- GaCuNiSc in F-43m: ML-DFT (r2SCAN) interband contribution to ε2 at 2 eV 12.6
- TiGa2O5 in P3c1, 300 K: ML-DFT (r2SCAN) percentage share of four-phonon interactions in the scattering of heat-conducting phonons 13.7
- BeLi2I4 in Pnma: ML-DFT (r2SCAN) elastic anisotropy index Aᵁ 0.191
- Zn2SrP2 in P-3m1: ML-DFT (r2SCAN) frequency of the uppermost LO branch as q → 0 323 cm^-1
- Sc2YNa3Se6 in Cc: ML-hybrid DFT (HSE06) R (below Eg) 0.167
- Na2Al2Se3 in C2/m: ML-DFT (r2SCAN) ρ 3.23 g/cm3
- Hg2TaF6 in P-31m: ML-r2SCAN+rVV10 product of resistivity and electron mean free path along the most favourable axis 24.7 ×10⁻¹⁶ Ω m²
- LaMnF6 in P42/m: ML-r2SCAN+U and HSE06 R (below Eg) 0.0468
- Rh4Pt4In in I4/mmm: ML-DFT (r2SCAN) (remark: probably metallic, and in good metals electrons carry most of the heat) κL,min 0.87 W/mK
- ZnCu6Ge4Pd15 in P-3m1: ML-DFT (r2SCAN) ρ·λ 16.5 ×10⁻¹⁶ Ω m²
- AuPt2BaO6 in Cmmm: ML-DFT (r2SCAN) cohesive energy with SOC 4.31 eV per atom
- In3AgLa3Ge2 in P-62m: ML-DFT (r2SCAN) smallest eigenvalue of the unscreened plasma frequency tensor 2.43 eV